Predictions of a model fitted to DFT for possibly hypothetical materials (not simulated directly).

We ran ML-r²SCAN on the (310) surface of Sr2Pd3Bi2 (C2/m) and found that its E$_{vac}$ − E$_{F}$ is 3.48 eV.

When Cr$_{2}$In$_{3}$Cu$_{3}$ (P4$_{2}$/mnm, no. 136) is calculated with ML-HSE, the estimated VBM–CBM gap is 0.00 eV.

When amorphous Zr38Si25P23Ti14 oxide is calculated with ML-r2SCAN+rVV10 (remark: a learned potential made the glass), the formation energy is -3.14 eV atom⁻¹.

We ran ML-r2SCAN+rVV10 on SrSn$_{2}$Br$_{6}$·5H$_{2}$O (C2/c, no. 15) and found that its m$_{h}$ is 4.6 m_0.

When Bi$_{2}$AlTe$_{4}$ (R$\bar{3}$m, no. 166) is calculated with ML-HSE, the estimated VBM–CBM gap is 0.00 eV.

When Hf$_{4}$TiC$_{5}$ (R$\bar{3}$m, no. 166) is calculated with ML-r²SCAN, the modulus of rigidity (G) is 189 GPa.

We ran ML-r2SCAN with HSE06's shift on a-Al$_{0.35}$La$_{0.29}$Si$_{0.19}$Nb$_{0.17}$O$_{1.76}$ (remark: a learned potential made the glass; this method failed a lab check) and found that its estimated optical band gap E$_{g}$ from the Tauc plot is 4.81 eV.

We ran ML-r2SCAN+rVV10 on MgNbB4 (Immm) and found that its bulk elastic modulus is 228 GPa.

We ran ML-HSE on a $\mathrm{As_{i}}$ center in Zn$_{8}$SbAs$_{7}$ (F$\bar{4}$3m, no. 216) (remark: further charges may be stable) and found that its donor level (+/0) above E$_{v}$ is 0.36 eV.

When an isolated Co impurity in elemental antimony (R$\bar{3}$m, no. 166) is calculated with ML-r2SCAN+rVV10, the solution enthalpy referenced to the pure solute element is 1.56 eV.

When a-S$_{0.53}$As$_{0.4}$Nb$_{0.07}$ is calculated with ML-r2SCAN+rVV10 (remark: a learned potential made the glass), the formation energy is -0.13 eV atom⁻¹.

When In2SiCSe2Cl2 (I-42d) is calculated with ML-r²SCAN, the m$_{e}$* is 0.31 m_0.